{"formula": "amorphous W0.49Hf0.26Nb0.25Ox", "xc": "ML-DFT-r2SCAN", "remark": "a learned potential made the glass", "static dielectric constant": 12.3}
{"formula": "amorphous Te0.79S0.11Co0.1", "xc": "ML-r²SCAN+rVV10", "remark": "a learned potential made the glass", "Young's modulus [GPa]": 21.3}
{"formula": "ZnSe(110) covered by cubic CdSe(110)", "xc": "ML-r²SCAN+rVV10 with HSE06 band edges", "valence offset (film less substrate) [eV]": -0.06}
{"formula": "Co2Fe11Pt3", "sg": "#221", "xc": "ML-DFT-r2SCAN", "bulk modulus [GPa]": 198}